compound & space group & system & theory & remark & result \\
\hline
TmIn$_{3}$(110) (Pm$\bar{3}$m)/Bi$_{2}$Al$_{4}$O$_{9}$(100) (Pbam) interface, coincidence cell 2 & - & - & ML-r²SCAN+rVV10 & this method failed a lab check & work of separation (WoS) 2.0 J m⁻² \\
LiGdZn$_{2}$N$_{2}$ & P$\bar{3}$m1 & (0001) slab & an ML model of the study of adsorption in HSE06+D4 (starting from r²SCAN's structures) & - & ΔE$_{ads}$ of O (HSE06-D4) -0.1 eV \\
junction between β-Al$_{0.25}$In$_{0.25}$Ga$_{1.5}$O$_{3}$ and β-(In$_{x}$Ga$_{1-x}$)$_{2}$O$_{3}$ (x = 0.125), (010) orientation, at the in-plane lattice constant of β-Al$_{1.5}$In$_{0.5}$O$_{3}$ & - & - & an ML model of a dielectric-dependent hybrid with spin–orbit coupling & this method failed a lab check & CBM of β-In$_{0.25}$Ga$_{1.75}$O$_{3}$ relative to β-Al$_{0.25}$In$_{0.25}$Ga$_{1.5}$O$_{3}$ -0.2 eV \\
Sr$_{2}$SnS$_{3}$ & C2/c & - & ML-HSE06, on the structure from r²SCAN+rVV10 & - & high-frequency dielectric constant (HSE06) 6.1 \\
Hf3Se & P42/n & - & ML-r²SCAN, quasi-harmonic to first order & - & r²SCAN orientation-averaged coefficient of linear thermal expansion at room temperature 9 ppm/K \\
LaVO4 & I41/amd & La migration by the interstitial mechanism, charge: 3, path: the easiest & ML-r²SCAN on a learned potential's paths & - & migration energy 0.3 eV \\
non-crystalline 88.9TiO$_{2}$–11.1Bi$_{2}$O$_{3}$ (mol%) & - & - & ML-r2SCAN & a learned potential made the glass & ε$_{s}$ 33 \\
C$_{8}$H$_{18}$BrCaN$_{2}$O$_{4}$ & Fdd2 & - & ML-r²SCAN+rVV10 & - & bulk elastic modulus 19 GPa \\
K$_{2}$Rb$_{3}$Mg$_{2}$InH$_{12}$ & P2$_{1}$/c & - & ML-r2SCAN & - & ΔH$_{f}$ -0.3 eV atom⁻¹ \\
MgTa6C3S6 & C2/m & - & ML-r2SCAN & - & bulk elastic modulus 110 GPa \\
Ba$_{11}$(CN$_{2}$)$_{2}$N$_{6}$ & P4$_{2}$/mnm & - & ML-HSE06 & - & ΔH$_{f}$ -0.6 eV atom⁻¹ \\
La$_{3}$Ga & R$\bar{3}$m & - & ML-r2SCAN & - & ΔH$_{f}$ -0.3 eV atom⁻¹ \\